1. Mo₂C(111) with a Ta(110) overlayer: ML-r2SCAN+rVV10 (remark: this method failed a lab check) W_sep 4.55 J/m²